Estimates, from a fitted model

For each compound: ML-estimated hardness [GPa]; ML-estimated mean atomic volume [Å³]; ML-estimated total thermal conductivity [W/(m K)]
Bi2 Cd2 Eu1 is 1.2 30.8 1.64
N1 Pt3 is 5.3 13.58 20.6
Si2Rh is 9 14.69 42.1
In4 S3 Si1 is 2.3 24.6 1.65
PbO6 is 2.1 14.79 1.91
YRh3B0.3C0.7 is 5.2 14.10 11.2
Co1.02Se0.9Te0.1 is 4.4 16.49 5.5
Mo0.872Zr0.0353Ti0.0007B2 is 20 8.63 60
Dy1 Ni4 Ta1 is 7.2 14.26 16.7
C1 Ho1 Ni1 is 7.5 14.36 13.4
Ta0.4Bi2.52Pb0.02Te1.01Se1.73S0.32 is 1.1 29.3 0.419
Ni1 Rh4 Sc3 is 5.3 15.53 38.7
Cu1 Lu1 Ni3 [Pm-3m, cubic] is 5.2 13.63 37.1
Ir0.993Pt0.009Os0.01Sb0.993S0.989 is 13 18.18 9.7
Ba1 Se6 is 0.9 29.4 0.67
Zr0.73Ta0.27C is 28 12.42 31.8
Y0.4Sc0.6H1.9 is 4.5 10.35 39.4
Ta0.1V0.9C is 32 9.47 26.4
B2Pt is 16 9.63 40.7
Cu3Ge0.08Sn0.92 is 5.5 14.05 73
Mn2.9Ga0.97Si0.03 [I4/mmm, tetragonal] is 5.8 13.66 8.7
Co5 Ga1 is 2.9 11.62 44.7
B5 Eu3 O12 [Ia-3d, cubic] is 14 10.37 8.1
Al2 F6 O4 Sn3 is 4.7 14.14 2.65